Machine-learning estimates, not calculations

compound  theory  remark  result
Al-terminated Nb₂AlC(0001) covered by RuAl(110)  ML-predicted r2SCAN+rVV10  this method has passed no lab check, and failed one on pairs that react  ideal work of separation (W_sep) 4.3 J/m²
fcc Th(100)/cubic RhSi(100) interface  ML-predicted r2SCAN+rVV10  -  separation work 3.2 J/m²
tetragonal Cu₂HgSiTe₄(103)/orthorhombic La₂TiO₅(100) interface  ML-predicted r2SCAN+rVV10  -  separation work 0.9 J/m²
hexagonal Co(0001)/γ′-Cu₃Al(021) interface  ML-predicted r2SCAN+rVV10  -  separation work 3.8 J/m²
body-centered tetragonal In(101)/rhombohedral InSe(0001) interface  ML-predicted r2SCAN+rVV10  this method failed a lab check: work of separation  separation work 0.3 J/m²
N-terminated Ta₂N(112̄1) covered by CuZn(110)  ML-predicted r2SCAN+rVV10  this method has passed no lab check, and failed one on pairs that react  ideal work of separation (W_sep) 2 J/m²
tetragonal CoPt(100)/cubic CdTe(110) interface  ML-predicted r2SCAN+rVV10  this method failed a lab check: work of separation  separation work 1.7 J/m²
C15 LuIr₂(111)/1T-PdTe₂(0001) interface  ML-predicted r2SCAN+rVV10  -  separation work 2.5 J/m²
Pm-3m YAg(110) on P42/mnm MgF2(110)  ML-predicted r2SCAN+rVV10  this method failed a lab check: work of separation  separation work 0.9 J/m²
Pm-3n V3Ge(110) on I-42d CuInSe2(110)  ML-predicted r2SCAN+rVV10  this method failed a lab check: work of separation  separation work 2.8 J/m²
Fm-3m TiN(100) on P4/mmm TiAlN2(110) [rock salt (100)]  ML-predicted r2SCAN+rVV10  -  separation work 3.5 J/m²
cubic Li₃Sb(111)/tetragonal BaS₃(100) interface  ML-predicted r2SCAN+rVV10  -  separation work 0.7 J/m²
BeAl₂O₄(101) covered by Ca(111)  ML-predicted r2SCAN+rVV10  this method failed a lab check: a work of adhesion's change between two substrates  ideal work of separation (W_sep) 1.6 J/m²
rhombohedral B₁₃C₂(0001)/cubic AgBr(100) interface  ML-predicted r2SCAN+rVV10  this method failed a lab check: work of separation  separation work 1.3 J/m²
cubic Ir₃Ge₇(110)/cubic LaZn(110) interface  ML-predicted r2SCAN+rVV10  -  separation work 2.7 J/m²
tetragonal Mo₂B(101)/trigonal Ni₂In₃(0001) interface  ML-predicted r2SCAN+rVV10  -  separation work 2.9 J/m²
hexagonal Pt₂Ge(112̄1)/orthorhombic Ru₅Si₃(100) interface  ML-predicted r2SCAN+rVV10  -  separation work 3.9 J/m²
orthorhombic MgTe₂O₅(110)/cubic BaSnO₃(110) interface  ML-predicted r2SCAN+rVV10  -  separation work 1.3 J/m²
cubic Ar(111)/cubic Na₂Se(111) interface  ML-predicted r2SCAN+rVV10  -  separation work 0.1 J/m²
Pm-3m PrHg(110) on Pnnm Ti2Se(110)  ML-predicted r2SCAN+rVV10  -  separation work 2.2 J/m²
P63/m Ba4Ta2O9(0001) on P63/mmc MoS2(0001)  ML-predicted r2SCAN+rVV10  -  separation work 0.3 J/m²
SnO₂(101) covered by Zn(0001)  ML-predicted r2SCAN+rVV10  this method failed a lab check: a work of adhesion's change between two substrates  ideal work of separation (W_sep) 1.4 J/m²
cubic NaF(100)/chalcopyrite MgGeAs₂(110) interface  ML-predicted r2SCAN+rVV10  -  separation work 0.3 J/m²
rutile IrO₂(110)/rhombohedral AgInO₂(011̄2) interface  ML-predicted r2SCAN+rVV10  this method failed a lab check: work of separation  separation work 2.3 J/m²